Calculated results with some random noise added

Within approximate HSE06, the nearest-neighbour pair of the Zr_Al substitutional defect and the Zn-on-Al substitution in sapphire (Al2O3) is found to have a position of the 0/-1 level above the VBM of 5.99 eV. Within approximate HSE06, the B_Si-Ti_Hf pair in HfSiO4 (I41/amd) is found to have a 0/-1 level relative to the VBM of 0.8 eV. Substitutional Ti on the Hf site with the Lu_Hf substitutional defect as its nearest neighbour in baddeleyite-type HfO2 was studied in approximate HSE06, where its transition level above valence band (+1/0) equals 0.24 eV. Within approximate HSE06, substitutional F on the O sublattice next to La replacing a Hf atom in HfZrO4 (Pc) (an ordered alloy) is found to have a transition level above valence band (0/-1) of 4.74 eV. Cl occupying one S site as a nearest neighbour of the Ti_Mo substitutional defect in molybdenite (MoS2) (P63/mmc) was studied in approximate HSE06, where its ε(0/-1) − E_V equals 0.77 eV. Within approximate HSE06, a complex of Li at a Mg site and Ti at a Mg site in MgO (Fm-3m) is found to have a (0/-1) level measured from the valence band maximum of 5.68 eV. Within approximate HSE06, substitutional Li on the Al site adjacent to Ca substituting for Al in wurtzite AlN (remark: the host may rearrange around Ca_Al–Li_Al(+2); the host may rearrange around Ca_Al–Li_Al(+1)) is found to have a ε(+2/+1) above the valence band maximum of 0.13 eV. Within approximate HSE06, Mg on Sn's site in rutile SnO2 is found to have a ε(0/-1) referenced to the valence band edge of 0.99 eV. Within approximate HSE06, C on O's site next to Ge on Si's site in α-quartz SiO2 (remark: C_O–Ge_Si can rearrange into a lower defect) is found to have a -1/-2 thermodynamic level (from VBM) of 5.32 eV. Al in place of one Sc atom next to the O vacancy in cubic Sc2O3 was studied in approximate HSE06 (remark: at or just beyond a band edge in HSE06), where its ε(-1/-2) referenced to the valence band edge equals 5.86 eV. The Si_Ge-V_Ge complex in diamond-cubic Ge (Fd-3m) was studied in approximate HSE06, where its thermodynamic -2/-3 level above the valence band equals 0.7 eV. Within approximate HSE06, Si on B's site next to interstitial H in h-BN (P63/mmc) is found to have a thermodynamic charge transition level (+2/0) from the valence band of 1.15 eV.